Surrogate-model predictions

compound	theory	barrier height Φ_Bn [eV]
Rh(001) on top of 4H-structured SiC(11−20)	ML-r²SCAN+rVV10 with HSE06 band edges	1.79
NiAl(110) on top of Y2O3(110)	ML-r²SCAN+rVV10 with HSE06 band edges	2.09
CuZn(110) on KMgF3(110) (cubic perovskite structure)	ML-r²SCAN+rVV10 with HSE06 band edges	3.46
Ga(010) on AlF3(01−12) (rhombohedral trifluoride structure)	ML-r²SCAN+rVV10 with HSE06 band edges	2.35
Pt(001) on LaGaO3(010) (orthorhombic perovskite structure)	ML-r²SCAN+rVV10 with HSE06 band edges	3.30
TiN(001) on top of SnO2(100)	ML-r²SCAN+rVV10 with HSE06 band edges	-0.66
Ir(001) on top of SrO-terminated SrTiO3(001)	ML-r²SCAN+rVV10 with HSE06 band edges	1.02
Bi(0001) on Hf-ended SrHfO3(101) (orthorhombic perovskite structure)	ML-r²SCAN+rVV10 with HSE06 band edges	3.20
Re(0001) on top of CaTiO3(001)	ML-r²SCAN+rVV10 with HSE06 band edges	0.17
Mo(110) on top of 4H-structured SiC(10−10)	ML-r²SCAN+rVV10 with HSE06 band edges	1.56
Ru(0001) on top of KCl(001)	ML-r²SCAN+rVV10 with HSE06 band edges	2.70
Sn(100) on top of SnO2(100)	ML-r²SCAN+rVV10 with HSE06 band edges	-0.66
CuZn(110) on top of TiO2-terminated SrTiO3(001)	ML-r²SCAN+rVV10 with HSE06 band edges	0.30
Sn(100) on top of rutile-structured GeO2(110)	ML-r²SCAN+rVV10 with HSE06 band edges	0.53
V(110) on top of La2SiO5(−101)	ML-r²SCAN+rVV10 with HSE06 band edges	1.86
Al3Sc(111) on top of Li-terminated LiAlO2(101)	ML-r²SCAN+rVV10 with HSE06 band edges	2.02
Rh(111) on top of MgTiO3(10−14)	ML-r²SCAN+rVV10 with HSE06 band edges	1.54
Au(001) on Y2Si2O7(111) (thortveitite structure)	ML-r²SCAN+rVV10 with HSE06 band edges	3.23
Os(0001) on top of zinc blende-structured SiC(110)	ML-r²SCAN+rVV10 with HSE06 band edges	0.76
Tl(0001) on top of ZnGa2O4(001)	ML-r²SCAN+rVV10 with HSE06 band edges	0.70
V(110) on top of BaF2(110)	ML-r²SCAN+rVV10 with HSE06 band edges	2.16
AgMg(110) on top of AlF3(01−12)	ML-r²SCAN+rVV10 with HSE06 band edges	2.01
Pt(001) on BiOCl(001) (matlockite structure)	ML-r²SCAN+rVV10 with HSE06 band edges	0.32
Fe(110) on top of BaWO4(101)	ML-r²SCAN+rVV10 with HSE06 band edges	1.80
Zn(0001) on top of anatase-structured TiO2(101)	ML-r²SCAN+rVV10 with HSE06 band edges	0.17
Ba(110) on top of Hf-terminated SrHfO3(101)	ML-r²SCAN+rVV10 with HSE06 band edges	0.76
Au(001) on Ca-ended CaZrO3(010) (orthorhombic perovskite structure)	ML-r²SCAN+rVV10 with HSE06 band edges	2.83
Cu3Au(111) on top of Hf-terminated SrHfO3(010)	ML-r²SCAN+rVV10 with HSE06 band edges	2.70
Cu(111) on top of CaTiO3(001)	ML-r²SCAN+rVV10 with HSE06 band edges	0.26
Ni(001) on Li2O(110) (antifluorite structure)	ML-r²SCAN+rVV10 with HSE06 band edges	3.47
Pb(111) on BaF2(111) (fluorite structure)	ML-r²SCAN+rVV10 with HSE06 band edges	3.37
CuAu(101) on MgTiO3(0001) (ilmenite structure)	ML-r²SCAN+rVV10 with HSE06 band edges	2.48